Machine-learning estimates, not calculations

## Pm-3m ScRh3(110) on Fm-3m CaF2(110)
ML-estimated r2SCAN+rVV10 results
remark: this method failed a lab check: work of separation
work of separation: 1.27 J/m²

## ZnSe (110) [F-43m] on TiNiSn (110) [F-43m]
ML-estimated r2SCAN+rVV10 results
work of separation: 2 J/m²

## NiF2 (100) [P42/mnm] on PrN (100) [Fm-3m]
ML-estimated r2SCAN+rVV10 results
work of separation: 0.78 J/m²

## MnBi (10-10) [P63/mmc] on AlSb (110) [F-43m]
ML-estimated r2SCAN+rVV10 results
remark: this method failed a lab check: work of separation
work of separation: 1.25 J/m²

## RuAl (100) [Pm-3m] on ThRh3 (111) [Pm-3m]
ML-estimated r2SCAN+rVV10 results
work of separation: 4.4 J/m²

## Au (110) [Fm-3m] on Ba2HfS4 (001) [I4/mmm]
ML-estimated r2SCAN+rVV10 results
remark: this method failed a lab check: work of separation
work of separation: 1.01 J/m²

## MgB2 (10-10) [P6/mmm] on HfO2 (110) [Fm-3m]
ML-estimated r2SCAN+rVV10 results
remark: this method failed a lab check: work of separation
work of separation: 2.3 J/m²

## MoSi2 (101) [I4/mmm] on ZnCN2 (110) [I-42d]
ML-estimated r2SCAN+rVV10 results
remark: this method failed a lab check: work of separation
work of separation: 0.76 J/m²